Estimated by a model fitted to DFT

Task: estimate the estimated r2SCAN+rVV10 result for Zr(0001)/PtCoO₂(11−20) (delafossite structure) (remark: this method has passed no lab check, and failed one on pairs that react).
Answer: ideal work of separation 5.01 J m-2

Q: What does estimated r2SCAN+rVV10 give for bcc Cr(111)/orthorhombic NiSi(001)?
A: The ideal work of separation is 3.97 J m-2.

Task: estimate the estimated r2SCAN+rVV10 result for orthorhombic Cr₃C₂(001)/D019 Ti₃Al(20-21).
Answer: ideal work of separation 4.95 J m-2

Q: What does estimated r2SCAN+rVV10 give for cubic ZrMo₂(110)/cubic InAs(110) (remark: this method failed a lab check: work of separation)?
A: The ideal work of separation is 2.67 J m-2.

Q: What does estimated r2SCAN+rVV10 give for AlB2-type ThNi₂(10-10)/monoclinic In₆S₇(101) (remark: this method failed a lab check: work of separation)?
A: The ideal work of separation is 2.58 J m-2.

Q: What does estimated r2SCAN+rVV10 give for tetragonal V₃B₂(100)/hexagonal C(0001)?
A: The ideal work of separation is 1.32 J m-2.

Task: estimate the estimated r2SCAN+rVV10 result for face-centered cubic Th(111)/hexagonal Ho(0001).
Answer: ideal work of separation 2.58 J m-2

Task: estimate the estimated r2SCAN+rVV10 result for TaN(10-10) (P-62m)/hexagonal NiSb(10-10).
Answer: ideal work of separation 2.46 J m-2

Q: What does estimated r2SCAN+rVV10 give for hexagonal Ti₂AlC(0001)/hexagonal Zr₅Ge₃(10-10)?
A: The ideal work of separation is 3.96 J m-2.

Task: estimate the estimated r2SCAN+rVV10 result for Fm-3m HgPo(100) on P6/mmm ScB2(10-11).
Answer: ideal work of separation 1.81 J m-2

Q: What does estimated r2SCAN+rVV10 give for cubic HfRu(100)/hexagonal CdSe(10-10) (remark: this method failed a lab check: work of separation)?
A: The ideal work of separation is 1.91 J m-2.

Task: estimate the estimated r2SCAN+rVV10 result for cubic TiN(100)/C11b TaNi₂(110).
Answer: ideal work of separation 2.62 J m-2